Surrogate-model predictions

When Nb_Hf-Mn_i in ferroelectric orthorhombic HfO2 is calculated with ML-estimated hybrid DFT (HSE06), the complex binding energy (Nb_Hf^+ + Mn_i^3+ -> (Nb_Hf-Mn_i)^4+, positive if bound) is -0.07 eV.